Rough figures, taken from calculations and perturbed at random

compound, symmetry, system, theory, remark, result
LiTaO3, R3c, "interstitial germanium diffusion, rhombohedral, +4 charge state", approximate HSE, -, three-dimensional migration energy 2.93 eV
SiC, P63mc, "interstitial tungsten diffusion, 4H, neutral", approximate HSE, -, 2D migration barrier in the (0 0 1) plane 3.58 eV
InGaZnO4, P2/m, "interstitial potassium diffusion, ordered crystalline, +1 charge state", approximate r²SCAN, "r2SCAN's barrier changed by -0.36 eV from the smaller supercell to the larger, so it may not be converged in the cell's size; In r2SCAN a form with the displaced host atom further from the guest, or the host further rearranged, lies up to 0.2 eV below the lowest compact form", migration energy barrier along the [0 1 0] direction 1.01 eV
SiO2, P3221, "interstitial hydrogen diffusion, α-quartz, -1 charge state", approximate r²SCAN, -, migration energy barrier along the [0 0 1] direction 0.56 eV
WSe2, P63/mmc, "interstitial sulfur diffusion, bulk 2H, neutral", approximate r²SCAN, -, 2D migration barrier in the (0 0 1) plane 1.17 eV
GaN, P63mc, "interstitial zirconium diffusion, wurtzite, +2 charge state", approximate HSE, -, 2D migration barrier in the (0 0 1) plane 1.44 eV
BN, F-43m, "interstitial hafnium diffusion, zinc-blende, +2 charge state", approximate r²SCAN, -, three-dimensional migration energy 3.51 eV
BeO, P63mc, "migration of the Mg_Be–V_Be pair, wurtzite, -2 charge state", approximate r²SCAN, -, 2D migration barrier in the (0 0 1) plane 2.02 eV
AlAs, F-43m, "interstitial germanium diffusion, zinc-blende, +2 charge state", approximate r²SCAN, -, three-dimensional migration energy 1.46 eV
MoS2, P63/mmc, "N migration by the vacancy mechanism, bulk 2H, on S's site, paired with a vacancy of S, charge +1", approximate HSE, "In r2SCAN, at the highest saddle, a mostly empty level lies below the host's valence edge, so the defect may not quite hold this charge there", 2D migration barrier in the (0 0 1) plane 3.81 eV
SrTiO3, I4/mcm, "interstitial lanthanum diffusion, tetragonal, +3 charge state", approximate HSE, "In r2SCAN a form with the displaced host atom further from the guest, or the host further rearranged, lies up to 0.8 eV below the lowest compact form", three-dimensional migration energy 1.86 eV
Si2N2O, Cmc21, "interstitial tantalum diffusion, orthorhombic, +2 charge state, unpaired electrons: 3", approximate r²SCAN, -, migration energy barrier along the [0 0 1] direction 1.18 eV